Na3Ga7Ag15Cl35F7 (No. 143)
functional: ML-r2SCAN
remark: without LO-TO splitting
maximum zone-center phonon frequency (no LO-TO splitting): 457 1/cm

Sc4SiAs2Se (No. 10), As_Si + Si_As antisite pair, charge: 0
functional: ML-r2SCAN+rVV10
energy cost of swapping two nearby atoms: 0.0 eV